# ML estimates for possibly hypothetical materials

MgBi3 (#194) by ML-r²SCAN, quasi-harmonic to first order → average linear CTE at 300 K (r2SCAN) 20.8 ×10⁻⁶ K⁻¹
Ta5Al2C3 (#166) by ML-r²SCAN, quasi-harmonic to first order → average linear CTE at 300 K (r2SCAN) 6.0 ×10⁻⁶ K⁻¹
In5B3WN10 (Pna21) by ML-DFT (r2SCAN) → direction-averaged coefficient of linear thermal expansion (CLTE) at 300 K 4.0 ×10⁻⁶ K⁻¹
Zr6Si (#125) by ML-DFT (r2SCAN) → direction-averaged coefficient of linear thermal expansion (CLTE) at 300 K 7.6 ×10⁻⁶ K⁻¹
magnesium selenide (#225) by ML-DFT (r2SCAN) → direction-averaged coefficient of linear thermal expansion (CLTE) at 300 K 17.1 ×10⁻⁶ K⁻¹
Sc5Ga (#65) by ML-r²SCAN, quasi-harmonic to first order → average linear CTE at 300 K (r2SCAN) 11.6 ×10⁻⁶ K⁻¹
tetragonal molybdenum monoboride by ML-DFT (r2SCAN) → direction-averaged coefficient of linear thermal expansion (CLTE) at 300 K 5.5 ×10⁻⁶ K⁻¹
VRuAs (#62) by ML-r²SCAN, quasi-harmonic to first order → average linear CTE at 300 K (r2SCAN) 8.9 ×10⁻⁶ K⁻¹